Values estimated by a neural network:

When Zn3PtY4 [Pmm2, no. 25] is calculated with ML-r2SCAN, the sunlight absorbed by an opaque piece is 38.2 %. We ran ML-r2SCAN on CuAlY [Cmcm, no. 63] and found that its sunlight absorbed by an opaque piece is 41.7 %. We ran ML-r2SCAN on Al4Au2RhBa [R-3m, no. 166] and found that its sunlight absorbed by an opaque piece is 42.6 %. When Hg5Pd [Cmmm, no. 65] is calculated with ML-r2SCAN, the sunlight absorbed by an opaque piece is 27.5 %. When Sc3Mg9Ga2 [Immm] is calculated with ML-r2SCAN, the sunlight absorbed by an opaque piece is 35.7 %. When Al3Mn8Ti6TaHf [Pm-3m, no. 221] is calculated with ML-r2SCAN, the sunlight absorbed by an opaque piece is 43.1 %. We ran ML-r2SCAN on Pd15TaIn4 [P4/mmm, no. 123] and found that its sunlight absorbed by an opaque piece is 37.9 %. When NiCa3C4 [C2/m, no. 12] is calculated with ML-r2SCAN, the sunlight absorbed by an opaque piece is 62.1 %. We ran ML-r2SCAN on LiAg8Co3 [P1, no. 1] and found that its sunlight absorbed by an opaque piece is 28.7 %. When Nb4MgC4 [I4/m, no. 87] is calculated with ML-r2SCAN, the sunlight absorbed by an opaque piece is 46.4 %. We ran ML-r2SCAN on Ag35La [P1, no. 1] and found that its sunlight absorbed by an opaque piece is 17.1 %. When Ag3CuY [Cmcm, no. 63] is calculated with ML-r2SCAN, the sunlight absorbed by an opaque piece is 30.2 %. When Pt2Pd6Mn [C2/m, no. 12] is calculated with ML-r2SCAN, the sunlight absorbed by an opaque piece is 27.6 %. When Rh4La8Ca [Immm, no. 71] is calculated with ML-r2SCAN, the sunlight absorbed by an opaque piece is 43.4 %. We ran ML-r2SCAN on AgInZn4Y3 [Cmm2, no. 35] and found that its sunlight absorbed by an opaque piece is 40.5 %. We ran ML-r2SCAN on AlRuTi2 [Pmma, no. 51] and found that its sunlight absorbed by an opaque piece is 42.5 %. We ran ML-r2SCAN on TiHfSi [P-62m, no. 189] and found that its sunlight absorbed by an opaque piece is 45.0 %. When Au2Zn3Sr [Immm, no. 71] is calculated with ML-r2SCAN, the sunlight absorbed by an opaque piece is 28.1 %. When GaPtBi2 [Fm-3m, no. 225] is calculated with ML-r2SCAN, the sunlight absorbed by an opaque piece is 30.2 %. We ran ML-r2SCAN on In18Zn3Zr4Sr2Ba8 [Immm, no. 71] and found that its sunlight absorbed by an opaque piece is 42.7 %. We ran ML-r2SCAN on Y8NSe3S4 [R-3m, no. 166] and found that its sunlight absorbed by an opaque piece is 43.5 %. We ran ML-r2SCAN on VRuAsO [P4/nmm, no. 129] and found that its sunlight absorbed by an opaque piece is 50.0 %. When Ir2GaTlAlLa2 [Pm-3m, no. 221] is calculated with ML-r2SCAN, the sunlight absorbed by an opaque piece is 47.6 %. We ran ML-r²SCAN+rVV10 on USc2SbSe2 [Imm2, no. 44] and found that its sunlight absorbed by an opaque piece is 61.6 %.